Q: What does ML-r²SCAN shifted to the HSE06 gap give for tetragonal Y₂PdO₄ (P4/ncc, no. 130)?
A: The refractive index at 589 nm (across c) is 2.24.

Q: What does ML-r²SCAN shifted to the HSE06 gap give for tetragonal KLa₂Ti₂NbO₁₀ (P4mm, no. 99)?
A: The refractive index at 589 nm (across c) is 2.09.

Task: estimate the ML-r²SCAN+U+rVV10 shifted to the HSE06 gap result for trigonal TlMnInBr₆ (P3̄1c, no. 163).
Answer: refractive index at 589 nm (across c) 2.08

Task: estimate the ML-r²SCAN shifted to the HSE06 gap result for NaYCaF6 (P3).
Answer: refractive index at 589 nm (across c) 1.50

Q: What does ML-r²SCAN shifted to the HSE06 gap give for hexagonal Y₃AlTiSe₇ (P6₃, no. 173)?
A: The refractive index at 589 nm (across c) is 2.62.

Task: estimate the ML-r²SCAN shifted to the HSE06 gap+SOC result for tetragonal zinc aluminum telluride (P4̄2m, no. 111).
Answer: refractive index at 589 nm (across c) 2.99

Q: What does ML-r²SCAN+rVV10 shifted to the HSE06 gap give for trigonal Ca₂O(OH)₂ (P3̄m1, no. 164)?
A: The refractive index at 589 nm (across c) is 1.68.

Q: What does ML-r²SCAN shifted to the HSE06 gap give for tetragonal HgAlS₂ (P4̄m2, no. 115)?
A: The refractive index at 589 nm (across c) is 2.81.